Surrogate-model predictions

formula & symmetry & case & functional & remark & result \\
\hline
3C-SiC & - & vacancy-assisted diffusion of substitutional Ti on Si sites, +4 charge state & surrogate r2SCAN & - & migration barrier 4.98 eV \\
alpha-Al2O3 & R-3c & Be on Al's site next to interstitial H & ML-predicted HSE06 & shallow levels aren't counted & (2+/+) CTL above the VBM 0.52 eV \\
HfO$_2$ & Pca2$_1$, no. 29 & B$_\text{Hf}$–Sc$_\text{Hf}$ complex & estimated HSE06 & shallow levels aren't counted & (3−/4−) CTL above the VBM 5.65 eV \\